Estimated by a model fitted to DFT

P4/mbm Hf3Si2(100) covered by Fm-3m Cu(110) was studied in ML-predicted r²SCAN+rVV10, where its ideal work of separation (W_sep) equals 3.91 J m-2.

P6_3/mmc YSF(0001) covered by Fm-3m Rb2PbCl6(111) was studied in ML-predicted r²SCAN+rVV10, where its ideal work of separation (W_sep) equals 0.36 J m-2.

Within ML-predicted r²SCAN+rVV10, Fd-3m C(111) covered by Fm-3m HoTe(100) (remark: this method failed a lab check: work of separation) is found to have an ideal work of separation (W_sep) of 2.49 J m-2.

Pm-3m Ni3Si(111) covered by P6/mmm MgB2(10-11) was studied in ML-predicted r²SCAN+rVV10, where its ideal work of separation (W_sep) equals 3.61 J m-2.

Within ML-predicted r²SCAN+rVV10, Ibam Ba2ZnAs2(010) covered by F-43m GaN(110) is found to have an ideal work of separation (W_sep) of 0.87 J m-2.

Within ML-predicted r²SCAN+rVV10, Pm-3m CuAu3(100) covered by P4_2/mnm IrO2(110) is found to have an ideal work of separation (W_sep) of 2.17 J m-2.

Within ML-predicted r²SCAN+rVV10, I4_1/a CaZnF4(001) covered by Pbcn Rh2O3(100) is found to have an ideal work of separation (W_sep) of 1.69 J m-2.

Within ML-predicted r²SCAN+rVV10, P6_3mc AlN(0001)A covered by Cmcm TlI(010) is found to have an ideal work of separation (W_sep) of 1.02 J m-2.

Within ML-predicted r²SCAN+rVV10, I41md TaP(103) on Pm-3m VTc(110) is found to have an ideal work of separation (W_sep) of 4.16 J m-2.

Within ML-predicted r²SCAN+rVV10, Fm-3m Au(111) on I-42d AgInTe2(110) (remark: this method failed a lab check: work of separation) is found to have an ideal work of separation (W_sep) of 1.01 J m-2.

Pnma PtSi(011) covered by Fm-3m Pd(111) was studied in ML-predicted r²SCAN+rVV10, where its ideal work of separation (W_sep) equals 3.68 J m-2.

R3m BaTiO3(11-20) covered by P4_2/mnm SnO2(100) was studied in ML-predicted r²SCAN+rVV10, where its ideal work of separation (W_sep) equals 1.75 J m-2.

Within ML-predicted r²SCAN+rVV10, P2_1/m PbTi3O7(001) covered by I4/mmm WSi2(110) (remark: this method failed a lab check: work of separation) is found to have an ideal work of separation (W_sep) of 1.61 J m-2.

Within ML-predicted r²SCAN+rVV10, Fm-3m RbBr(100) covered by P6_3/mmc Tb(0001) (remark: this method failed a lab check: work of separation) is found to have an ideal work of separation (W_sep) of 0.31 J m-2.

Within ML-predicted r²SCAN+rVV10, P6_3/mmc Os(0001) covered by Pm-3m LaSn3(100) is found to have an ideal work of separation (W_sep) of 3.15 J m-2.

Within ML-predicted r²SCAN+rVV10, Pm-3m KTaO3(110) covered by I-42m Cu2ZnGeSe4(101) is found to have an ideal work of separation (W_sep) of 0.76 J m-2.

P4/nmm LaSF(001) covered by I-4 ZnGa2Te4(100) was studied in ML-predicted r²SCAN+rVV10, where its ideal work of separation (W_sep) equals 0.26 J m-2.

Pnma Sr3SiO(100) covered by P4_132 Ta3Al2C(110) was studied in ML-predicted r²SCAN+rVV10 (remark: this method failed a lab check: work of separation), where its ideal work of separation (W_sep) equals 2.05 J m-2.

I41/amd YSi2(001) on R32 Ni3S2(10-11) was studied in ML-predicted r²SCAN+rVV10, where its ideal work of separation (W_sep) equals 2.18 J m-2.

R-3m SnSb2Te4(0001) covered by Fd-3m MgCu2(111) was studied in ML-predicted r²SCAN+rVV10 (remark: this method failed a lab check: work of separation), where its ideal work of separation (W_sep) equals 1.17 J m-2.

Within ML-predicted r²SCAN+rVV10, P2_1/c LaVO4(010) covered by Fm-3m NiSi2(111) (remark: this method failed a lab check: work of separation) is found to have an ideal work of separation (W_sep) of 0.84 J m-2.

Pd(001) on HfC(110) was studied in ML-predicted r²SCAN+rVV10 (remark: this method has passed no lab check, and failed one on pairs that react), where its separation work equals 4.46 J m-2.

Pnma PbCl2(101) covered by Fm-3m MgO(100) was studied in ML-predicted r²SCAN+rVV10, where its ideal work of separation (W_sep) equals 0.34 J m-2.

Fd-3m HfMo2(100) covered by Fm-3m YP(100) was studied in ML-predicted r²SCAN+rVV10, where its ideal work of separation (W_sep) equals 2.43 J m-2.

Sn(100) on MgSiN2(100) was studied in ML-predicted r²SCAN+rVV10 (remark: this method failed its lab check), where its separation work equals 1.23 J m-2.

Nb(110) on LiAlO2(100) was studied in ML-predicted r²SCAN+rVV10 (remark: this method failed a lab check: a work of adhesion's change between two substrates), where its separation work equals 1.24 J m-2.

Fm-3m Co(110) covered by I4/mcm Nb5Ge3(211) was studied in ML-predicted r²SCAN+rVV10, where its ideal work of separation (W_sep) equals 4.06 J m-2.

Within ML-predicted r²SCAN+rVV10, Fd-3m SrPd2(100) on C2/m CoGe(001) is found to have an ideal work of separation (W_sep) of 2.94 J m-2.

Pmn2_1 Ag3PS4(100) covered by R-3m KLaTe2(10-14) was studied in ML-predicted r²SCAN+rVV10, where its ideal work of separation (W_sep) equals 0.59 J m-2.

P6_3/mmc CrSb(0001) covered by P6_3/mmc Mg(10-10) was studied in ML-predicted r²SCAN+rVV10, where its ideal work of separation (W_sep) equals 1.62 J m-2.

Within ML-predicted r²SCAN+rVV10, R-3 CaSnO3(10-14) covered by P-6m2 WC(11-20) (remark: this method failed a lab check: work of separation) is found to have an ideal work of separation (W_sep) of 2.19 J m-2.

Pmn2_1 Cu2ZnSiS4(010) covered by Pnma IrSi(010) was studied in ML-predicted r²SCAN+rVV10 (remark: this method failed a lab check: work of separation), where its ideal work of separation (W_sep) equals 1.21 J m-2.